Estimates for ideal, clean interfaces

crystal	method	remark	ideal work of separation [J/m²]
Pm-3m FeNi3(111) on P6222 NbSi2(0001)	ML-predicted r2SCAN+rVV10	-	4.35
hexagonal MgB₂(101̄1)/rhombohedral RbLaSe₂(0001)	ML-predicted r2SCAN+rVV10	this method failed a lab check: work of separation	0.34
trigonal SrGeTeO₆(0001)/rhombohedral ZnGeO₃(0001)	ML-predicted r2SCAN+rVV10	-	1.06
R-3m PtTe(0001) on Cmcm TiSi2(021)	ML-predicted r2SCAN+rVV10	-	0.86
I4/mmm Y2BiO2(103) on P42/mnm Ti2N(210)	ML-predicted r2SCAN+rVV10	-	2.24
P4/nmm TaMoN(001) on I-42d AgInTe2(001)	ML-predicted r2SCAN+rVV10	this method failed a lab check: work of separation	0.87
hexagonal Zr(101̄1)/hexagonal MnAs(101̄0)	ML-predicted r2SCAN+rVV10	-	3.17
cubic Co₂MnSi(111)/monoclinic Zn₂V₂O₇(110)	ML-predicted r2SCAN+rVV10	this method failed a lab check: work of separation	1.99